formula  space group  case  theory  remark  result
Zn2OSe  I-42d  O-on-Zn antisite, in the growth that favours it most  ML-r2SCAN+rVV10 with HSE06 band edges  further charges may be stable  formation energy (EF = Eg/2) 3.4 eV
ZnBe2Se3  Cc  -  ML-r2SCAN+rVV10  without LO-TO splitting  maximum zone-center phonon frequency (no LO-TO splitting) 538 cm-1
GaAs0.1875Sb0.8125/In0.875Ga0.125As heterojunction, coherently strained to (001)-oriented GaSb  -  -  ML-HSE06 + SOC  this method failed a lab check  conduction band offset Ec(In0.875Ga0.125As) − Ec(GaAs0.1875Sb0.8125) -0.6 eV
monolayer WSSe (S side down) on Au(111)  -  -  ML-r2SCAN+rVV10  -  work per unit area to rigidly separate the interface 0.6 J/m2
Ca2Pr2Sb3Au  P4/mmm  -  ML-DFT (r2SCAN)  -  plasma frequency 2.1 eV
amorphous Ta41Si36Mg23 oxide  -  -  ML-DFT (r2SCAN)  a learned potential made the glass  estimated bandgap with tail states 3.9 eV
Sr5As2O2  P4/mmm  -  ML-DFT (r2SCAN)  without LO-TO splitting  maximum zone-center phonon frequency (no LO-TO splitting) 424 cm-1
In0.5Ga0.5P/In0.75Ga0.25As on GaAs(001)  -  -  ML-HSE06 + SOC  this method failed a lab check  valence band offset Ev(In0.5Ga0.5P) − Ev(In0.75Ga0.25As) -0.7 eV